{"formula": "Zn3In2Ge4P6", "sg": "P-1", "case": "(100) surface", "xc": "ML-r2SCAN+rVV10", "estimated Eg,surf [eV]": 0.5}